A fitted model's guesses for materials that may not exist (not simulated directly)

* non-crystalline Si0.86Al0.14O1.761N0.112: ML-r2SCAN+rVV10 (remark: a learned potential made the glass) formation energy -2.84 eV/atom
* non-crystalline H42Si31N27 (ρ = 1.985 g/cm³): ML-r2SCAN+rVV10 (remark: a learned potential made the glass) formation energy -0.53 eV/atom